{"compound": "(01-15)-oriented Ti2V2C3 surface", "space_group": "R-3m", "method": "ML-r²SCAN", "work function [eV]": 4.3}
{"compound": "(321)-oriented Mg3OsO6 surface", "space_group": "Ia-3", "method": "ML-r²SCAN", "work function [eV]": 5.3}